Machine-learning estimates, not calculations

tetragonal hafnium silicate (110) on top of rhombohedral cesium dichloroiodide (10-11); ML-estimated r²SCAN+rVV10; separation work: 0.68 J/m^2